Estimated by a model fitted to DFT

Calculations on hexagonal NbN (10-10)/tetragonal MgSiAs2 (100) with estimated r2SCAN+rVV10 (remark: this method failed a lab check: work of separation) yield a work of interfacial separation of 1 J/m².
Calculations on hexagonal La (0001)/triclinic CaGe2O5 (100) with estimated r2SCAN+rVV10 (remark: this method failed a lab check: work of separation) yield a work of interfacial separation of 2.9 J/m².
With estimated r2SCAN+rVV10, we obtain for Zn(0001) on SiO2(101) (α-cristobalite structure) (remark: this method failed a lab check: a work of adhesion's change between two substrates) a work of separation (WoS) of 0.2 J/m².
Calculations on orthorhombic ZrPtGe (100)/tetragonal BaWO4 (001) with estimated r2SCAN+rVV10 (remark: this method failed a lab check: work of separation) yield a work of interfacial separation of 1.7 J/m².
With estimated r2SCAN+rVV10, we obtain for P63/mmc Mo2GaC(0001) on Pmmn Cu3Al(001) a work of interfacial separation of 4.4 J/m².
Calculations on tetragonal Pd4Se (001)/monoclinic Ni3Sn4 (100) with estimated r2SCAN+rVV10 yield a work of interfacial separation of 3.6 J/m².
With estimated r2SCAN+rVV10, we obtain for CrB-type NiB (010)/cubic ScAl3 (111) a work of interfacial separation of 3 J/m².
Calculations on Pm-3m ThTe(111) on Fm-3m ZrN(100) with estimated r2SCAN+rVV10 yield a work of interfacial separation of 1.5 J/m².
Calculations on P213 RhSi(110) on Pm-3m YPt3(110) with estimated r2SCAN+rVV10 yield a work of interfacial separation of 3.9 J/m².
Calculations on face-centered cubic Pd (110)/hexagonal Ru (10-10) with estimated r2SCAN+rVV10 yield a work of interfacial separation of 4.1 J/m².
With estimated r2SCAN+rVV10, we obtain for wurtzite-stannite Cu2MgSiS4 (010)/rhombohedral BaTiF6 (11-20) a work of interfacial separation of 0.2 J/m².
Calculations on 1T-PtTe2 (0001)/rutile-type IrO2 (101) with estimated r2SCAN+rVV10 yield a work of interfacial separation of 0.9 J/m².
Calculations on Fm-3m Cs2SnCl6(111) on R-3m RbNdS2(0001) with estimated r2SCAN+rVV10 yield a work of interfacial separation of 0.3 J/m².
With estimated r2SCAN+rVV10, we obtain for pyrochlore Bi2Ir2O7 (100)/orthorhombic TlF3 (101) (remark: this method failed a lab check: work of separation) a work of interfacial separation of 1.9 J/m².
Calculations on I-42d CuBSe2(101) on R-3m BaSiF6(11-20) with estimated r2SCAN+rVV10 yield a work of interfacial separation of 0.3 J/m².
Calculations on hexagonal LiPd (0001)/trigonal Cs2PtC2 (10-10) with estimated r2SCAN+rVV10 (remark: this method failed a lab check: work of separation) yield a work of interfacial separation of 0.7 J/m².
With estimated r2SCAN+rVV10, we obtain for B2 TmTl (111)/hexagonal TaB2 (10-12) a work of interfacial separation of 3 J/m².
With estimated r2SCAN+rVV10, we obtain for CrSi2-type TaGe2 (10-11)/cubic Cu3TaS4 (100) (remark: this method failed a lab check: work of separation) a work of interfacial separation of 0.8 J/m².
With estimated r2SCAN+rVV10, we obtain for monoclinic CoGe (001)/cotunnite-type BaH2 (100) (remark: this method failed a lab check: work of separation) a work of interfacial separation of 2.1 J/m².
With estimated r2SCAN+rVV10, we obtain for hexagonal CaAgAs (0001)/trigonal HfS2 (0001) a work of interfacial separation of 0.7 J/m².
With estimated r2SCAN+rVV10, we obtain for orthorhombic NiSi (011)/orthorhombic Sr2Ge (100) (remark: this method failed a lab check: work of separation) a work of interfacial separation of 1.8 J/m².
With estimated r2SCAN+rVV10, we obtain for hexagonal SrCuAs (0001)/cubic Rb2TeCl6 (111) a work of interfacial separation of 1.2 J/m².
With estimated r2SCAN+rVV10, we obtain for L12 VRh3 (111)/cubic Ir (100) a work of interfacial separation of 5.6 J/m².
Calculations on tetragonal ZrH2 (101)/half-Heusler DyNiSb (110) with estimated r2SCAN+rVV10 (remark: this method failed a lab check: work of separation) yield a work of interfacial separation of 1.8 J/m².